Q: What does ML-r²SCAN+rVV10 give for monoclinic Mg5P7RbSi2Sr in P2/c, no. 13?
A: The bulk modulus B is 50.4 GPa.

Task: estimate the ML-r²SCAN+rVV10 with HSE06 band edges result for the point defect Ag(Cd) in cubic ordered Mg0.25Cd0.75Te in P-43m, no. 215 (in the growth that favours it most) (remark: further charges may be stable).
Answer: E_form (EF at midgap) 0.30 eV

Q: What does ML-r2SCAN meta-GGA give for the iridium–lutetium anti-site defect pair in monoclinic Ir2Lu5O12 in C2/m, no. 12 (charge: 0)?
A: The ΔE for site exchange of a nearby atom pair is 2.71 eV.

Q: What does ML-r2SCAN meta-GGA give for the (10-11) surface plane of hexagonal AsRh2Te2 in P6_3/mmc, no. 194?
A: The r2SCAN-calculated adsorption energy E_ads for OOH is 3.78 eV.